Estimates from a network trained on simulations for possibly hypothetical materials

| Compound | Method | Schottky barrier height for electrons [eV] |
|---|---|---|
| Tl(0001) on top of LaInO3(001) | ML-r²SCAN+rVV10 with HSE06 band edges | 1.49 |
| Ag(001) on top of NaTaO3(120) | ML-r²SCAN+rVV10 with HSE06 band edges | 0.04 |
| Sn(100) on top of BaO-terminated BaZrO3(001) | ML-r²SCAN+rVV10 with HSE06 band edges | 1.33 |
| Cr(110) on top of Hf-terminated SrHfO3(101) | ML-r²SCAN+rVV10 with HSE06 band edges | 2.03 |
| CoAl(110) on top of Na2O(110) | ML-r²SCAN+rVV10 with HSE06 band edges | 0.50 |
| TiN(001) on top of Ta3N5(011) | ML-r²SCAN+rVV10 with HSE06 band edges | -0.01 |
| Re(0001) on top of Mg-terminated KMgF3(001) | ML-r²SCAN+rVV10 with HSE06 band edges | 4.68 |
| Ga(010) on top of NaF(110) | ML-r²SCAN+rVV10 with HSE06 band edges | 3.01 |
| Cr(110) on top of BaF2(111) | ML-r²SCAN+rVV10 with HSE06 band edges | 2.44 |
| CuAu(101) on top of Hf-terminated SrHfO3(101) | ML-r²SCAN+rVV10 with HSE06 band edges | 2.90 |
| Pt3Sn(111) on top of KBr(001) | ML-r²SCAN+rVV10 with HSE06 band edges | 3.01 |
| In(101) on top of corundum-structured Al2O3(11−20) | ML-r²SCAN+rVV10 with HSE06 band edges | 2.76 |
| RuAl(110) on top of La-terminated La2SiO5(010) | ML-r²SCAN+rVV10 with HSE06 band edges | 2.38 |
| Ni(001) on CaF2(110) (fluorite structure) | ML-r²SCAN+rVV10 with HSE06 band edges | 4.11 |
| Tl(0001) on top of baddeleyite-structured HfO2(001) | ML-r²SCAN+rVV10 with HSE06 band edges | 1.36 |
| Ag(111) on top of ZnTiO3(0001) | ML-r²SCAN+rVV10 with HSE06 band edges | 2.24 |